# Approximate values from a learned model (not first-principles results)

- ordered Hf0.75Ti0.25ZnIn2As4 [No. 14]: ML-DFT (r2SCAN) clamped-ion permittivity ε_∞ computed with the r2SCAN functional 13.7
- bilayer RuOCl2: ML-r²SCAN+rVV10 (remark: this method failed a lab check) work of separation W_sep 0.270 J/m²
- Pt(001)/LiGaO2(100) (β-NaFeO2 type) interface: ML-r²SCAN+rVV10 (remark: this method failed a lab check) W_sep 2.01 J/m²
- MgO(100) (Fm-3m)/Bi2TeO5(100) (Aem2): ML-r²SCAN+rVV10 with HSE06 band edges valence-band offset (MgO minus Bi2TeO5) -0.15 eV
- RbPaTl2Cr4O16 [No. 7], V(O)⁰, under oxygen-rich conditions: ML-DFT (r2SCAN) defect formation enthalpy ΔH_f 2.17 eV
- Cs4HfIn4SiP8 [No. 23]: ML-DFT (r2SCAN) (remark: without LO-TO splitting) highest optical phonon frequency at Γ 440 cm-1
- BeSiN2 [No. 92]: ML-DFT (r2SCAN) electronic dielectric constant 4.14
- (01-12) Ti2Rh surface [No. 164]: ML-DFT (r2SCAN) surface energy σ 2.25 J/m²
- Am4O3Br4 [No. 12]: ML-DFT (r2SCAN) elastic shear modulus 17.4 GPa
- NaH(100) (Fm-3m)/InP(100) (F-43m), fit 2: ML-r²SCAN+rVV10 with HSE06 band edges valence-band offset (NaH minus InP) -1.74 eV
- MnRu2Ir [No. 63]: ML-DFT (r2SCAN) estimated band gap 0.00 eV
- Na2Cr2Fe2TeS2O15 [No. 14]: ML-r²SCAN+U valence-band hole effective mass 12.5 m₀
- Ga2SiS5 [No. 23], Li(Si): an ML model of the study of a defect (r²SCAN+rVV10, against HSE06's band edges) (remark: further charges may be stable) ΔE_f of the defect at midgap under optimal growth conditions for its formation 1.74 eV
- (NO2)8(ClF6)(SbF6)7 [No. 65]: ML-HSE06+D3 estimated band gap 4.88 eV
- GeAsSe [No. 12], H(i), at the allowed chemical potentials that minimize its formation energy: ML-r²SCAN+rVV10 with HSE06 band edges (remark: further charges may be stable) formation energy with the Fermi level at midgap 1.40 eV
- Ge(110) covered by YIn3: ML-r²SCAN with HSE06 band edges (remark: this method failed a lab check) n-type Schottky barrier 0.50 eV
- AgZn2InSe4 [P-1]: ML-hybrid DFT (HSE06) estimated band gap 1.48 eV
- Ga5P3Se3 [Pmm2], F on Se's site: ML-hybrid DFT (HSE06) (remark: further charges may be stable) (0/+1) thermodynamic transition level above the valence band edge 1.09 eV
- (110) GaCu2O2 surface [No. 74]: ML-RPBE RPBE-calculated adsorption energy E_ads for OOH 3.68 eV
- NaLa5W12O32 [No. 10]: ML-DFT (r2SCAN) clamped-ion permittivity ε_∞ computed with the r2SCAN functional 5.55
- A15 Mo, single indium impurity atom: ML-DFT (r2SCAN) enthalpy of dissolution of the solute from its elemental form 0.67 eV
- Na4LiAgAl2F12 [No. 146], V(Ag): ML-r²SCAN with HSE06 band edges (remark: further charges may be stable) (-1/0) thermodynamic transition level above the valence band edge 2.08 eV
- YSrPtGa [No. 160]: ML-r²SCAN+rVV10 plasma energy ħω_p 3.50 eV
- amorphous Sn36Al34Co30 oxynitride with 47% N: ML-r²SCAN+rVV10 (remark: a learned potential made the glass) E_form -1.43 eV atom⁻¹
- amorphous Sn64Ga20In16 oxide: ML-r²SCAN+rVV10 (remark: a learned potential made the glass) dens. 6.45 g/cm3
- (010) BaAuInSn2 surface [No. 44]: ML-DFT (r2SCAN) work function φ 3.84 eV
- (40-1) Y2Pd2Al3 surface [No. 12]: ML-DFT (r2SCAN) work function φ 3.68 eV
- (10-11) Sc5Pd2Se3 surface [No. 166]: ML-DFT (r2SCAN) work function φ 3.31 eV
- bilayer YTe2S: ML-r²SCAN+rVV10 (remark: this method failed a lab check) work of separation W_sep 0.390 J/m²
- a-Se-Ge-As (25 at.% Ge and 17 at.% As, balance Se): ML-r²SCAN with HSE06's shift (remark: a learned potential made the glass; this method failed a lab check) estimated Tauc optical gap 1.49 eV
- Au, single chromium impurity atom: ML-DFT (r2SCAN) enthalpy of dissolution of the solute from its elemental form -0.25 eV
- K0.5Ag0.5TaO3/K0.5Ag0.5Ta0.75Sb0.25O3 on PbTiO3(001): an ML model of a dielectric-dependent hybrid with spin–orbit coupling (remark: this method failed a lab check) valence-band offset (K0.5Ag0.5TaO3 minus K0.5Ag0.5Ta0.75Sb0.25O3) 0.21 eV